According to ML-r²SCAN, ZnNi5 [#189] has a V/N of 11 A^3/atom.